Approximate values from a learned model for possibly hypothetical materials (not first-principles results):

Im-3m Li(100) on P63/mmc Ti2InN(0001) by ML-r2SCAN+rVV10 → interfacial contact potential -1.80 eV
Ba2CoF6 (I4/mmm) by ML-r2SCAN+U → largest sphere-integrated spin magnetisation 2.61 Bohr magnetons
SnZnAu₆Ba₂ (#225) by ML-r²SCAN → average volume per atom 25.4 Å³ per atom
Ag3Rh4As4 (Immm) by ML-r²SCAN → unscreened Drude ħω_p 3.41 eV
PbFCl-type NdSF(001)/cubic NaCl(100) by ML-r2SCAN+rVV10 → interface dipole barrier 1.02 eV
CrSbPNO₈F₂ (#2) by ML-r2SCAN+U → zero-point energy 91 meV per atom
Pd₅NiY₆ (#51) by ML-r²SCAN → absorption cross section per unit volume of a small sphere in water from 700 to 1350 nm 7.80 μm²/μm³
Fe₂Ga₁₁Mn₃La₃Li (#71) by ML-r²SCAN → atomisation energy per atom 3.61 eV atom⁻¹